Rough figures, taken from calculations and perturbed at random

1. corundum Al2O3, vacancy-assisted diffusion of substitutional Sn on Al sites, 2- charge state: approximate HSE06 hybrid DFT (remark: 1 of the search's elastic bands or relaxations gave no result, which could hide a lower path) migration energy in the (0 0 1) plane 2.73 eV
2. 4H-CSi, Ge–As complex (Ge_{Si}–As_{Si}): approximate HSE06 hybrid DFT pair binding energy for (As_{Si}-Ge_{Si})^• formed from As_{Si}^• + Ge_{Si}^× (positive = bound) -0.18 eV